Machine-learned estimates follow: all values approximate what the named method would give, and none is a calculation or measurement. Some random noise has been added.

With exchange and correlation described by ML-r2SCAN, the segregation energy per atom (most stable interface position minus a position inside the semiconductor) for an extra Al atom between lattice sites at the boundary between Si(110) and a film of TiCu2Al (remark: an idealized interface) is -2.0 eV.
The ML-HSE06 prediction for the binding energy (separated minus paired, all defects neutral) of a single Nb atom replacing Ge and F at an interstitial site side by side in SiGe, ordered as zinc blende (the real alloy is random) is 1.7 eV.
ML-r2SCAN energy of segregation (dopant at the optimal interface site minus dopant in the semiconductor) for an interstitial Cl atom at the Si(001) face beneath a layer of BaSi (remark: an idealized interface): about -4.3 eV.
Property: dopant segregation energy (best interface site relative to the semiconductor interior, negative if the interface is preferred); system: a single Nb interstitial at the interface between HfGe (FeB type) and Si(001) (remark: an idealized interface); ML-r2SCAN value: -2.9 eV.
For reference, the ML-r2SCAN interfacial dopant segregation energy for an interface between Bi (arsenic type) and Si(111) containing the Pt_i defect (remark: an idealized interface) is -1.68 eV.
The interfacial work of separation obtained with ML-r2SCAN+rVV10 for the Pd(001)/CrB-type VB(101) stack with 10.4 Mg atoms per square nanometre between the layers (remark: this method has passed no lab check, and failed one on pairs that react) is 2.59 J/m².
Density functional theory with ML-r2SCAN puts the impurity-modified work of separation for the Al3Sc(111)/C49-type TiSi2(001) stack with B at a coverage of 0.25 ML between the layers (remark: not checked against measurements) at about 1.9 J/m².
For a system consisting of a single Au interstitial attached to a vacant site bordered by three Al in substitutional positions in germanium, the ML-HSE06 sequential binding energy (energy with which the preformed neutral cluster holds one further neutral interstitial) is 4.4 eV.
Based on ML-r2SCAN+rVV10, the interfacial work of separation (both surfaces relaxed, impurity retained by the one that binds it more strongly) for the CuZn(110)/C40-type TaSi2(11-21) junction incorporating an amount of C equivalent to 0.40 ML (remark: this method has passed no lab check, and failed one on pairs that react) is estimated at about 2.5 J/m2.
If ML-r2SCAN is used for the vanadium interstitial where Nb2Se3 meets Si(110) (remark: an idealized interface), the resulting segregation energy per atom (most stable interface position minus a position inside the semiconductor) is -1.9 eV.
For rock salt-type TaN(110) covered first with Cr at an areal density of 13.8 nm^-2 and then with TiN(001) (remark: not checked against measurements), the film-substrate work of separation (including relaxation, with the impurity remaining on the surface where it is more stable) at the ML-r2SCAN level of theory is about 2.4 J/m².
ML-r2SCAN best-site segregation energy for the Ni_i defect at the interface of Si(110) with an overlayer of EuSi2 (ThSi2 type) (remark: an idealized interface): -2.12 eV.
Density functional theory with ML-r2SCAN puts the separation energy per unit area (after relaxation, impurity kept on the side that minimizes the energy) for the W(110)/LaAlO3(10-14) (rhombohedral perovskite structure) boundary decorated with Al at 0.67 monolayer coverage (remark: not checked against measurements) at 1.5 J/m².
Modelling the Si_Ge substitutional defect at the Ge(001) face beneath a layer of amorphous Lu2O3 (remark: an idealized interface; a learned potential made the glass) with ML-r2SCAN, one finds that the segregation energy (energy change on moving the dopant from inside the semiconductor to its most stable interface site) is -1.7 eV.
According to ML-r2SCAN, the relaxed adhesion energy (work per area to split the interface, minimized over which surface keeps the impurity) for the Co(0001)/TiN(110) (rock salt structure) interface after the addition of O at 7.9 atoms per nm² (remark: not checked against measurements) equals 0.7 J/m2.
We report the ML-r2SCAN relaxed separation work (lower of the values for leaving the impurity on the film or on the substrate) for Cu(111) on CaO(001) (rock salt structure) with H at 3/4 monolayer coverage trapped beneath the film (remark: not checked against measurements) as about 0.66 J/m2.
In ML-HSE06, the binding energy (energy released when two neutral defects form a neutral pair) associated with the Zn interstitial next to Cl at an interstitial site in SrTiO3 is 3.9 eV.
Evaluating the best-site segregation energy for the ScSi/Ge(001) interface with one Ga atom in place of a host Ge atom (remark: an idealized interface) with ML-r2SCAN gives -0.52 eV.
